Task: estimate the ML-r²SCAN with HSE06 band edges result for Nb5Te4 on 6H-SiC(0001) (remark: this method failed a lab check).
Answer: Φ_Bn 0.55 eV

Task: estimate the ML-r²SCAN with HSE06 band edges result for Nb3Au2 on InGaP2(001) (remark: this method failed a lab check).
Answer: Φ_Bn 0.81 eV

Task: estimate the ML-r²SCAN with HSE06 band edges result for the 4H-SiC(000-1)/YPd₃ interface (remark: this method failed a lab check).
Answer: Φ_Bn 1.48 eV

Q: What does ML-r²SCAN with HSE06 band edges give for ZrNi on Cd2SeTe(001) (remark: this method failed a lab check)?
A: The Φ_Bn is -0.04 eV.

Task: estimate the ML-r²SCAN with HSE06 band edges result for LaB6 on AlGaN2(0001) (remark: this method failed a lab check).
Answer: Φ_Bn 0.72 eV

Q: What does ML-r²SCAN with HSE06 band edges give for the Si(100)/Pt₃Zn interface, with segregated Sn (remark: this method failed a lab check)?
A: The Φ_Bn is 0.66 eV.

Q: What does ML-r²SCAN with HSE06 band edges give for ZrB12 on SiGe(110) (remark: this method failed a lab check)?
A: The Φ_Bn is 0.60 eV.

Task: estimate the ML-r²SCAN with HSE06 band edges result for the AlN(10-10)/Hf₅Sn₃ interface (remark: this method failed a lab check).
Answer: Φ_Bn 2.40 eV